# Neural-network predictions for known or invented materials

## CaI₂ bilayer
ML-r2SCAN+rVV10 results
remark: this method failed a lab check
interlayer separation energy: 0.16 J/m²

## Y₃SiS₂ (1 1 0) surface (I4̄3m, no. 217)
ML-RPBE results
RPBE Ead(OH): -1.9 eV

## erbium monosulfide contact to cadmium selenide (0001̄)
ML-r2SCAN with HSE06 band edges results
remark: this method failed a lab check; 4f levels left out
electron barrier height: -0.1 eV

## non-crystalline Ti₂₈Se₁₃S₅₉
ML-r2SCAN with HSE06's shift results
remark: a learned potential made the glass; this method failed a lab check
predicted optical gap E_opt from Tauc extrapolation: 1.8 eV

## La₃Te₂Au₃S₃O (I4̄, no. 82), O-site F
ML-r2SCAN with HSE06 band edges results
remark: further charges may be stable
(1+/0) CTL above the VBM: 1.5 eV

## BaSn₄(PO₄)₆ (R3̄, no. 148)
ML-PBEsol+U results
electronic contribution to the dielectric constant: 2.9

## Nb₂Ge₃MoRu₂ (Fm3̄m, no. 225)
ML-r2SCAN meta-GGA results
average linear thermal expansion coefficient at 300 K: 8 ppm/K

## Hf₂Ti₃P₂ (C2/m, no. 12)
ML-r2SCAN meta-GGA results
plasma energy ħω_p: 2.4 eV

## Cs₂Ni₃BC₁₃Te₄ (1 0 1̄) surface (Pm, no. 6)
an ML model of the study of adsorption in HSE06 (starting from r2SCAN+rVV10's structures) results
hydrogen adsorption energy calculated with the HSE06 hybrid functional: -0.2 eV

## Ca₂GaSbSe₅ (Cmc2₁, no. 36)
ML-r2SCAN+rVV10 results
remark: without LO-TO splitting
highest Γ-point phonon frequency: 295 cm^-1

## CaZnTeSe (112̄0) surface (R3m, no. 160)
ML-r2SCAN meta-GGA results
E_vac − E_VBM: 5.1 eV

## amorphous Hf64Si22Y14 oxide
ML-r2SCAN+rVV10 results
remark: a learned potential made the glass
mass density ρm: 7.3 g/cm³

## non-crystalline Si₁₀Te₅₂Se₃₈
ML-r2SCAN+rVV10 results
remark: a learned potential made the glass
mass density ρm: 4.9 g/cm³

## amorphous silica/Pt₃Tl interface
ML-r2SCAN meta-GGA results
remark: a learned potential made the glass; this method failed a lab check
EWF: 4.3 eV

## NiAsPt₂N₂ (202̄1) surface (P3̄1m, no. 162)
ML-RPBE results
RPBE Ead(CH₃): 0.5 eV

## amorphous hafnium silicate/Co₃Hf interface
ML-r2SCAN meta-GGA results
remark: a learned potential made the glass
ideal work of separation with unrelaxed surfaces: 2.0 J/m²

## CoMo2S4 (C2/c)
ML-r2SCAN+rVV10 results
B0: 110 GPa

## RbK₂Ag₃Sb₂ (R3̄m, no. 166)
ML-r2SCAN+rVV10 results
average electron effective mass: 0.3 m0

## KScTe2 (R-3m)
ML-HSE06 hybrid DFT results
electronic contribution to the dielectric constant: 6.6

## LaAlHgTl (F4̄3m, no. 216), neutral Tl vacancy, Tl-rich
ML-r2SCAN meta-GGA results
E_f: 0.7 eV

## Zn₄O₃Cl₂ (Pmn2₁, no. 31)
ML-r2SCAN+rVV10 results
predicted VBM–CBM gap: 2.3 eV

## zinc (0001)/MnP-type iridium monosilicide (010)
ML-r2SCAN+rVV10 results
remark: this method failed a lab check
work of separation (WoS): 2.3 J/m²

## Ca₄Sc₂SiPtO₁₁ (P6₃/m, no. 176)
ML-r2SCAN meta-GGA results
remark: without LO-TO splitting
highest Γ-point phonon frequency: 902 cm^-1

## Y₄Tm₂Mg₄Ni₂O₁₅ (Pmn2₁, no. 31)
ML-r2SCAN meta-GGA results
B0: 159 GPa